# Learned estimates of DFT results for known or invented materials (not simulated directly)

* tetragonal MoSi2(001)/orthorhombic SnWO4(010) interface: ML-r2SCAN+rVV10 with HSE06 band edges (remark: this method failed a lab check) electron injection barrier 0.26 eV
* orthorhombic Ag3Sn(100)/cubic InAs(110) interface: ML-r2SCAN+rVV10 with HSE06 band edges (remark: this method failed a lab check) electron injection barrier -0.32 eV
* P63/mmc Pt2B(0001) on Cmcm Ta3N5(001): ML-r2SCAN+rVV10 with HSE06 band edges (remark: this method failed a lab check) electron injection barrier 0.62 eV
* cubic Ti3InN(100)/tetragonal MnF2(100) interface: ML-r2SCAN+rVV10 with HSE06 band edges (remark: this method failed a lab check) electron injection barrier 2.04 eV
* hexagonal Ti2GaN(10-10)/orthorhombic LaOS(110) interface: ML-r2SCAN+rVV10 with HSE06 band edges (remark: this method failed a lab check) electron injection barrier 1.49 eV
* hexagonal Co(0001)/rhombohedral Ga2O3(01-12) interface: ML-r2SCAN+rVV10 with HSE06 band edges (remark: this method failed a lab check) electron injection barrier 1.23 eV
* hexagonal TaB2(10-11)/tetragonal AgInSe2(101) interface: ML-r2SCAN+rVV10 with HSE06 band edges (remark: this method failed a lab check) electron injection barrier -0.15 eV
* P42/mnm RuO2(100) on P42/nmc HfO2(001): ML-r2SCAN+rVV10 with HSE06 band edges (remark: this method failed a lab check) electron injection barrier 3.46 eV
* cubic Pt(111)/tetragonal Zr3GeO8(001) interface: ML-r2SCAN+rVV10 with HSE06 band edges (remark: this method failed a lab check) electron injection barrier 2.13 eV
* Pm-3m SmRh(100) on I41/a CaZnF4(001): ML-r2SCAN+rVV10 with HSE06 band edges (remark: this method failed a lab check; 4f levels left out) electron injection barrier 1.12 eV
* tetragonal NbAs(101)/orthorhombic LaOS(110) interface: ML-r2SCAN+rVV10 with HSE06 band edges (remark: this method failed a lab check) electron injection barrier 1.83 eV
* orthorhombic Fe3Al2Si4(001)/rhombohedral Al4C3(0001) interface: ML-r2SCAN+rVV10 with HSE06 band edges (remark: this method failed a lab check) electron injection barrier 0.62 eV
* hexagonal Ti3SiC2(0001)/rhombohedral LaCuO2(11-20) interface: ML-r2SCAN+rVV10 with HSE06 band edges (remark: this method failed a lab check) electron injection barrier 0.86 eV
* trigonal Ag2F(10-10)/monoclinic SrSiO3(10-1) interface: ML-r2SCAN+rVV10 with HSE06 band edges (remark: this method failed a lab check) electron injection barrier 3.06 eV
* cubic TbZn(100)/cubic MgO(100) interface: ML-r2SCAN+rVV10 with HSE06 band edges (remark: this method failed a lab check; 4f levels left out) electron injection barrier 2.26 eV
* tetragonal In(101)/rhombohedral SbI3(0001) interface: ML-r2SCAN+rVV10 with HSE06 band edges (remark: this method failed a lab check) electron injection barrier 0.06 eV